Calculated results with some random noise added

approximate HSE06 hybrid DFT predicts that a pair made of hafnium-site aluminum and hafnium-site zirconium in hafnium oxide in Pca2$_{1}$, #29 has a binding energy of the complex for neutral pair from neutral constituents (energy released on pairing) of -0.17 eV. approximate HSE06 hybrid DFT gives a pair made of a lattice vacancy and the oxygen interstitial in silicon-I a binding energy of the complex for neutral pair from neutral constituents (energy released on pairing) of 1.67 eV. approximate HSE06 hybrid DFT gives B on Si's site next to interstitial H in alpha-quartz SiO2 in P3221 (remark: B_Si–H_i(-2) is lower with its parts further apart; the host may rearrange around B_Si–H_i(-2)) a binding energy of the complex for B$_{Si}$ (q = -1) + H$_{i}$ (q = -1) -> (B$_{Si}$–H$_{i}$) (q = -2) (energy released on pairing) of -1.44 eV. approximate HSE06 hybrid DFT gives a pair made of hafnium-site magnesium and hafnium-site scandium in HZO in Pc, #7 (ordered alloy) a binding energy of the complex for Mg$_{Hf}$ (q = -2) + Sc$_{Hf}$ (q = -1) -> (Mg$_{Hf}$–Sc$_{Hf}$) (q = -3) (energy released on pairing) of -0.12 eV. approximate HSE06 hybrid DFT predicts that a pair made of gallium-site aluminum and nitrogen-site oxygen in hexagonal gallium nitride has a binding energy of the complex for Al$_{Ga}$ (q = 0) + O$_{N}$ (q = +1) -> (Al$_{Ga}$–O$_{N}$) (q = +1) (energy released on pairing) of 0.33 eV. approximate HSE06 hybrid DFT gives a pair made of carbon-site fluorine and silicon-site vanadium in 4H-silicon carbide a binding energy of the complex for neutral pair from neutral constituents (energy released on pairing) of 2.31 eV. approximate HSE06 hybrid DFT predicts that a pair made of zirconium-site gallium and zirconium-site niobium in baddeleyite (zirconia) has a binding energy of the complex for Fermi energy at mid-gap (energy released on pairing) of 0.79 eV. approximate HSE06 hybrid DFT gives a pair made of gallium-site calcium and gallium-site silicon in β-gallium oxide in C2/m, #12 a binding energy of the complex for Fermi energy at mid-gap (energy released on pairing) of 0.66 eV.